Estimated by a model fitted to DFT

{"compound": "monoclinic HfO2", "space_group": "P21/c", "system": "Mg substituting for Hf next to an extra Co atom between lattice sites", "method": "ML-predicted HSE06", "remark": "shallow levels aren't counted", "ε(0/-1) − E_V [eV]": 3.44}
{"compound": "4H-SiC", "space_group": "P63mc", "system": "N_C-Nb_Si pair", "method": "ML-HSE06", "fixed-charge binding energy for N_C(+1) + Nb_Si(+1) → N_C–Nb_Si(+2) [eV]": -0.17}